Machine-learning estimates, not calculations

crystal & functional & remark & work of separation [J/m²] \\
\hline
P$\bar{3}$m1 Nd$_{2}$O$_{3}$ (0001) on top of P$\bar{3}$m1 Ba$_{5}$Nb$_{4}$O$_{15}$ (0001) & ML-estimated r2SCAN+rVV10 & - & 0.84 \\
Pnnm FeAs2(010) on P-3m1 MgO2H2(0001) & ML-estimated r2SCAN+rVV10 & - & 0.29 \\
Pnma SrHfO$_{3}$ (001) on top of I4/mmm K$_{2}$MgH$_{4}$ (001) & ML-estimated r2SCAN+rVV10 & - & 0.44 \\
Pm$\bar{3}$m NdCd (110) on top of I4/mmm In (110) & ML-estimated r2SCAN+rVV10 & - & 1.55 \\
P6/mmm ScB$_{2}$ (11$\bar{2}$0) on top of Fm$\bar{3}$m RbI (100) & ML-estimated r2SCAN+rVV10 & this method failed a lab check: work of separation & 0.45 \\
R$\bar{3}$m Pt$_{2}$Te$_{3}$ (0001) on top of P6$_{3}$/mmc InSe (0001) & ML-estimated r2SCAN+rVV10 & this method failed a lab check: work of separation & 0.31 \\
Rh (001)–ZrO$_{2}$ (001) (tetragonal zirconia type) interface & ML-estimated r2SCAN+rVV10 & this method failed a lab check: a work of adhesion's change between two substrates & 1.77 \\
P6$_{3}$/mmc Tb (10$\bar{1}$1) on top of P6$_{3}$/mmc Tm (0001) & ML-estimated r2SCAN+rVV10 & - & 2.22 \\
Fm$\bar{3}$m Pt (110) on top of Pbcm CaNb$_{2}$O$_{4}$ (100) & ML-estimated r2SCAN+rVV10 & this method failed a lab check: work of separation & 2.44 \\
P6$_{3}$/mmc Be (0001) on top of R3m GeTe (11$\bar{2}$0) & ML-estimated r2SCAN+rVV10 & this method failed a lab check: work of separation & 0.83 \\
P6/mmm BaAg$_{5}$ (10$\bar{1}$0) on top of P$\bar{3}$m1 Ho$_{2}$O$_{2}$Se (01$\bar{1}$1) & ML-estimated r2SCAN+rVV10 & this method failed a lab check: work of separation & 1.15 \\
P4/mmm MnIr(110) on Pm-3m BaNbO3(110) & ML-estimated r2SCAN+rVV10 & - & 1.84 \\
Pm$\bar{3}$n Mo$_{3}$Ga (100) on top of P6$_{3}$mc MgTe (11$\bar{2}$0) & ML-estimated r2SCAN+rVV10 & this method failed a lab check: work of separation & 1.52 \\
Cmcm SrSn (010) on top of I$\bar{4}$2d ZnCN$_{2}$ (110) & ML-estimated r2SCAN+rVV10 & this method failed a lab check: work of separation & 0.83 \\
Pmmn Cu$_{3}$Al (001) on top of P6$_{3}$/mmc Sr (0001) & ML-estimated r2SCAN+rVV10 & - & 1.97 \\
Im$\bar{3}$m Ir$_{3}$Ge$_{7}$ (110) on top of I4/mmm Ba$_{2}$SnO$_{4}$ (001) & ML-estimated r2SCAN+rVV10 & this method failed a lab check: work of separation & 0.96 \\
P63/mmc PdTe(10-10) on I-42d ZnCN2(100) & ML-estimated r2SCAN+rVV10 & this method failed a lab check: work of separation & 0.37 \\
Ibam V$_{6}$Si$_{5}$ (011) on top of P$\bar{3}$m1 Sc$_{2}$C (0001) & ML-estimated r2SCAN+rVV10 & - & 2.99 \\
Fm$\bar{3}$m LiCl (100) on top of Pnma CaSnO$_{3}$ (010) & ML-estimated r2SCAN+rVV10 & - & 0.71 \\
I4$_{1}$/amd YSi$_{2}$ (001) on top of Pm$\bar{3}$m FeCo (110) & ML-estimated r2SCAN+rVV10 & - & 3.5 \\
Fm$\bar{3}$m HgPo (110) on top of F$\bar{4}$3m AlSb (110) & ML-estimated r2SCAN+rVV10 & this method failed a lab check: work of separation & 1.11 \\
Fm$\bar{3}$m InTe (111) on top of P$\bar{3}$m1 Pd$_{3}$P$_{2}$S$_{8}$ (0001) & ML-estimated r2SCAN+rVV10 & this method failed a lab check: work of separation & 0.29 \\
Fm-3m Cu(111) on C2/m In2Si2O7(110) & ML-estimated r2SCAN+rVV10 & this method failed a lab check: work of separation & 1.29 \\
F$\bar{4}$3m BeS (100) on top of Fd$\bar{3}$m C (100) & ML-estimated r2SCAN+rVV10 & - & 1.8 \\